Properties predicted by machine learning for materials that may not exist (not calculations):

Task: estimate the ML-r2SCAN+rVV10 with HSE06 band edges result for cubic OsSi(100)/orthorhombic AgCd2GaS4(100).
Answer: valence-band edge of OsSi above that of AgCd2GaS4 1.2 eV

Task: estimate the ML-r2SCAN result for PtSr on amorphous HfSiO4 with 2 O/nm² between them (remark: a learned potential made the glass).
Answer: unrelaxed work of adhesion 1.9 J m⁻²

Task: estimate the ML-r2SCAN result for the (31-2) face of monoclinic La2ZnMnO6 (C2/m, monoclinic).
Answer: γ_surf 1.2 J m⁻²

Q: What does ML-r2SCAN give for hexagonal Mg3HfO4 (P6_3/mmc, hexagonal)?
A: The bulk modulus B is 181 GPa.

Q: What does ML-r2SCAN+rVV10 with HSE06 band edges give for tetragonal AlInAs2(100) [zincblende (110)]/orthorhombic Ba2ZnAs2(010), lattice match 3?
A: The valence-band edge of AlInAs2 above that of Ba2ZnAs2 is -0.4 eV.

Q: What does ML-r2SCAN+rVV10 give for amorphous Zr-Si-Y-Al-O (cation ratio Zr:Si:Y:Al = 35:27:22:16) (remark: a learned potential made the glass)?
A: The ρ is 4.3 g cm⁻³.

Q: What does ML-r2SCAN+rVV10 with HSE06 band edges give for interstitial As in Cs2VAs2 (Ibam) (remark: further charges may be stable)?
A: The ε(0/−1) − Ev is 0.5 eV.

Task: estimate the ML-HSE06 result for tetragonal FeVOF5 (I4mm, tetragonal).
Answer: estimated Eg 3.4 eV